Estimated by a model fitted to DFT

Formula & Theory & Remark & Result \\
\hline
Pm-3m TbHg(110) on R-3m LiPb(11-20) & surrogate r²SCAN+rVV10 & - & work of separation (WoS) 1.63 J/m² \\
trigonal MgI2(0001) with an orthorhombic SrCaGe(001) overlayer & surrogate r²SCAN+rVV10 & - & work of separation (WoS) 0.28 J/m² \\
Fm-3m MgO(100) on Fm-3m Li2Te(110) & surrogate r²SCAN+rVV10 & - & work of separation (WoS) 0.33 J/m² \\
Ni(001)–LiGaO2(100) interface & surrogate r²SCAN+rVV10 & this method failed a lab check: a work of adhesion's change between two substrates & interfacial cleavage energy 2.2 J/m² \\
monoclinic TaAs2(10-1) with an orthorhombic IrSi(101) overlayer & surrogate r²SCAN+rVV10 & - & work of separation (WoS) 2.83 J/m² \\
tetragonal AlGaAs2(112) [zincblende (110)] with a cubic Cu3NbSe4(110) overlayer & surrogate r²SCAN+rVV10 & - & work of separation (WoS) 0.86 J/m² \\
monoclinic Bi2O3(010) with a C49 ZrSi2(021) overlayer & surrogate r²SCAN+rVV10 & this method failed a lab check: work of separation & work of separation (WoS) 0.84 J/m² \\
C40 NbGe2(10-10) with a bcc Nb(110) overlayer & surrogate r²SCAN+rVV10 & - & work of separation (WoS) 3.69 J/m² \\
bcc Ta(100) with an orthorhombic LaRh(001) overlayer & surrogate r²SCAN+rVV10 & - & work of separation (WoS) 3.45 J/m² \\
ferroelectric orthorhombic ZrO2(210) with an α-BiTaO4(010) overlayer & surrogate r²SCAN+rVV10 & - & work of separation (WoS) 1.15 J/m² \\
Pm-3m HoMg(100) on F-43m GaP(100) & surrogate r²SCAN+rVV10 & this method failed a lab check: work of separation & work of separation (WoS) 3.51 J/m² \\
orthorhombic CsS(011) with a trigonal Hf2N2S(0001) overlayer & surrogate r²SCAN+rVV10 & - & work of separation (WoS) 0.33 J/m² \\
orthorhombic RuAs2(010) with a cubic AlAs(111)A overlayer & surrogate r²SCAN+rVV10 & - & work of separation (WoS) 1.13 J/m² \\
hexagonal Zr5Si3(0001) with a hexagonal NbSi2(0001) overlayer & surrogate r²SCAN+rVV10 & - & work of separation (WoS) 3.75 J/m² \\
tetragonal Sn(100) with a tetragonal Ti4O5(101) overlayer & surrogate r²SCAN+rVV10 & - & work of separation (WoS) 2.29 J/m² \\
Pt3Sn(111) on NbN(110) (rock salt structure) & surrogate r²SCAN+rVV10 & this method has passed no lab check, and failed one on pairs that react & interfacial cleavage energy 3.27 J/m² \\
P21/c MoO2(100) on C2/m NbSb2(20-1) & surrogate r²SCAN+rVV10 & - & work of separation (WoS) 0.93 J/m² \\
Fm-3m Au(111) on P-3m1 CaMg2As2(10-11) & surrogate r²SCAN+rVV10 & this method failed a lab check: work of separation & work of separation (WoS) 1.22 J/m² \\
Cmc21 Mg2PN3(100) on P42/mnm FeF2(101) & surrogate r²SCAN+rVV10 & - & work of separation (WoS) 2.09 J/m² \\
hexagonal BeO(11-20) with a cubic AuZn(110) overlayer & surrogate r²SCAN+rVV10 & this method failed a lab check: work of separation & work of separation (WoS) 0.55 J/m² \\
cubic BeS(100) with a trirutile ZnSb2O6(100) overlayer & surrogate r²SCAN+rVV10 & - & work of separation (WoS) 2.16 J/m² \\
Sn(100)–CaWO4(112) interface & surrogate r²SCAN+rVV10 & this method failed a lab check: a work of adhesion's change between two substrates & interfacial cleavage energy 0.45 J/m² \\
Hf(0001) on Al-ended AlB2(0001) (aluminium diboride structure) & surrogate r²SCAN+rVV10 & this method has passed no lab check, and failed one on pairs that react & interfacial cleavage energy 3.78 J/m² \\
hexagonal HfB2(10-11) with a CsCl-type PrHg(110) overlayer & surrogate r²SCAN+rVV10 & - & work of separation (WoS) 2.26 J/m² \\
Cmcm YGe(111) on Pnnm Pd2B(010) & surrogate r²SCAN+rVV10 & - & work of separation (WoS) 2.39 J/m² \\
Cu(001)–zinc blende-type SiC(110) interface & surrogate r²SCAN+rVV10 & this method failed its lab check & interfacial cleavage energy 2.88 J/m² \\
MAX-phase Ti2AlN(0001) with a 1T-PdTe2(0001) overlayer & surrogate r²SCAN+rVV10 & - & work of separation (WoS) 3.02 J/m² \\
I41/amd Mo2N(101) on I4/mmm La2O2Te(103) & surrogate r²SCAN+rVV10 & this method failed a lab check: work of separation & work of separation (WoS) 1.95 J/m² \\
cubic Na2Se(111) with an AlB2-type YSi2(10-10) overlayer & surrogate r²SCAN+rVV10 & this method failed a lab check: work of separation & work of separation (WoS) 0.37 J/m² \\
monoclinic Lu2WO6(001) with a cubic Y2O3(110) overlayer & surrogate r²SCAN+rVV10 & - & work of separation (WoS) 2.67 J/m² \\
L21 Co2FeAl(100) with a tetragonal BaNb4O6(001) overlayer & surrogate r²SCAN+rVV10 & - & work of separation (WoS) 3.15 J/m² \\
wurtzite CuI(10-10) with a hexagonal Nb2GaC(0001) overlayer & surrogate r²SCAN+rVV10 & this method failed a lab check: work of separation & work of separation (WoS) 2.2 J/m² \\